Predictions of a model fitted to DFT for real and hypothetical materials (not calculations):

formula, method, remark, predicted band gap energy by the Tauc method [eV]
"non-crystalline Al-Si-Ca-O-N (cation ratio Al:Si:Ca = 59:25:16, N/(N+O) = 0.17)", ML-r2SCAN with HSE06's shift, a learned potential made the glass; this method failed a lab check, 5.32
non-crystalline BPOx (B:P = 81:19), ML-r2SCAN with HSE06's shift, a learned potential made the glass; this method failed a lab check, 7.74
"non-crystalline Zr–Te–Se (10 at.% Zr, 45 at.% Te and 45 at.% Se)", ML-r2SCAN with HSE06's shift, a learned potential made the glass; this method failed a lab check, 0.81
amorphous Si39Nb34La16Al11 oxide, ML-r2SCAN with HSE06's shift, a learned potential made the glass; this method failed a lab check, 4.65
"non-crystalline Ge–Sb–S (22 at.% Ge, 24 at.% Sb and 54 at.% S)", ML-r2SCAN with HSE06's shift, a learned potential made the glass; this method failed a lab check, 1.50
"non-crystalline Ge–B–Te (18 at.% Ge, 13 at.% B and 69 at.% Te)", ML-r2SCAN with HSE06's shift, a learned potential made the glass; this method failed a lab check, 0.68
non-crystalline HfWOx (Hf:W = 95:5), ML-r2SCAN with HSE06's shift, a learned potential made the glass; this method failed a lab check, 4.58
"non-crystalline Si-Y-O-N (cation ratio Si:Y = 94:6, N/(N+O) = 0.91)", ML-r2SCAN with HSE06's shift, a learned potential made the glass; this method failed a lab check, 4.41
amorphous Mo70Bi16La14 oxide, ML-r2SCAN with HSE06's shift, a learned potential made the glass; this method failed a lab check, 3.98
"a-Ga–Nb–As (46 at.% Ga, 38 at.% Nb and 16 at.% As)", ML-r2SCAN with HSE06's shift, a learned potential made the glass; this method failed a lab check, 2.34
non-crystalline Si0.63Ge0.28Al0.09Ox, ML-r2SCAN with HSE06's shift, a learned potential made the glass; this method failed a lab check, 5.74
non-crystalline Ta0.47Nb0.41La0.12Ox, ML-r2SCAN with HSE06's shift, a learned potential made the glass; this method failed a lab check, 4.39
non-crystalline Ti0.69Mg0.31Ox, ML-r2SCAN with HSE06's shift, a learned potential made the glass; this method failed a lab check, 4.18
amorphous Si19Ge18Te63, ML-r2SCAN with HSE06's shift, a learned potential made the glass; this method failed a lab check, 0.78
amorphous Si74Ir16B10 oxynitride with 16% N, ML-r2SCAN with HSE06's shift, a learned potential made the glass; this method failed a lab check, 4.56
non-crystalline TaGaOx (Ta:Ga = 76:24), ML-r2SCAN with HSE06's shift, a learned potential made the glass; this method failed a lab check, 4.77
non-crystalline aluminum lanthanum oxide (La/(Al+La) = 0.18), ML-r2SCAN with HSE06's shift, a learned potential made the glass; this method failed a lab check, 6.24
amorphous Si50Ti37N13 oxide, ML-r2SCAN with HSE06's shift, a learned potential made the glass; this method failed a lab check, 4.40
"non-crystalline Sn–Se–S (12 at.% Sn, 67 at.% Se and 21 at.% S)", ML-r2SCAN with HSE06's shift, a learned potential made the glass; this method failed a lab check, 1.46
"non-crystalline Al-Si-O-N (cation ratio Al:Si = 66:34, N/(N+O) = 0.17)", ML-r2SCAN with HSE06's shift, a learned potential made the glass; this method failed a lab check, 5.48
non-crystalline Ti0.74Zr0.16Si0.07Al0.03Ox, ML-r2SCAN with HSE06's shift, a learned potential made the glass; this method failed a lab check, 4.11
non-crystalline Bi0.61Nb0.25Si0.14Ox, ML-r2SCAN with HSE06's shift, a learned potential made the glass; this method failed a lab check, 3.72
non-crystalline Al0.56Mg0.44Ox, ML-r2SCAN with HSE06's shift, a learned potential made the glass; this method failed a lab check, 4.90
non-crystalline ZrSrLaOx (Zr:Sr:La = 76:12:12), ML-r2SCAN with HSE06's shift, a learned potential made the glass; this method failed a lab check, 5.21